Machine-learning estimates, not calculations

{"formula": "2H-WS2", "case": "calcium replacing tungsten adjacent to niobium replacing tungsten", "xc": "ML-estimated HSE06", "binding energy (Ca_W⁰ + Nb_W⁻¹ ⇌ (Ca_W-Nb_W)⁻¹, positive if bound) [eV]": 0.24}
{"formula": "monoclinic HfO2", "case": "aluminum replacing hafnium adjacent to the sodium interstitial", "xc": "ML-estimated HSE06", "binding energy (neutral defects, positive if bound) [eV]": 5.73}
{"formula": "zinc-blende GaP", "sg": "F-43m", "case": "Cl on P's site next to a vacancy of P", "xc": "surrogate HSE06", "binding energy (E_F = E_v + E_g/2, positive if bound) [eV]": 1.17}
{"formula": "GaN (gallium nitride)", "case": "copper interstitial adjacent to the iron interstitial", "xc": "estimated HSE06", "binding energy (neutral defects, positive if bound) [eV]": 0.88}